Learned estimates of DFT results for real and hypothetical materials (not calculations):

ML-DFT (r2SCAN) gives Mn₈Au₄C₃N (P6₃/mmc) a stiffness coefficient c33 of 264 GPa. ML-DFT (r2SCAN) predicts that Al14SnAs (P4/mmm) has a stiffness coefficient c12 of 61 GPa. ML-r2SCAN+rVV10 gives Sc2NiCu2 (C2/m) an imaginary dielectric function ε2 (interband only) at 5 eV of 6.5. ML-r2SCAN+rVV10 predicts that a Fe(110) coating on wolframite-structured InTaO₄(010) has a metal–substrate distance of 1.7 Å. ML-DFT (r2SCAN) gives MgNi₅ (P6/mmm) a specific heat at constant volume at 298 K of 0.43 J/g·K. ML-DFT (r2SCAN) predicts that RhCdGa₄ (Pm) has a reflectance (λ = 650 nm) of 63 %. ML-hybrid DFT (HSE06) gives Li₂HgGeTe₄ (I4̄2m) an estimated minimum direct band gap with spin-orbit coupling of 0.9 eV. ML-DFT (r2SCAN) predicts that Sm₂Zn₁₇ (P6₃/mmc) has a maximum plasma frequency of 4.3 eV. ML-DFT (r2SCAN) gives palladium disulfide (Pnnm) an imaginary dielectric function ε2 (interband only) at 1 eV of 14. ML-r2SCAN+rVV10 gives amorphous Ti9Se36Te55 (remark: a learned potential made the glass) a mean coordination number of 2. ML-DFT (r2SCAN) gives Sr₂Pd₄BAs₃ (P4/mmm) a density of states at the Fermi level of 0.47 per eV per atom. ML-DFT (r2SCAN) gives La₃Cu₃Pd (Imm2) a stiffness coefficient c11 of 74 GPa. ML-r2SCAN with HSE06 band edges gives YIr2 on O-terminated diamond(001) (remark: this method failed a lab check) a Schottky barrier height for holes of 1.6 eV. ML-r2SCAN+rVV10 predicts that C₅H₄NiN₃O (C2) has a Debye temperature from the mean phonon frequency of 1916 K. ML-DFT (r2SCAN) predicts that ZnCo3CuTe (I4/mmm) has a density of states at the Fermi level of 0.47 per eV per atom. ML-DFT (r2SCAN) gives Au₃Sb (Cmcm) a mass per unit volume of 15 g/cm³.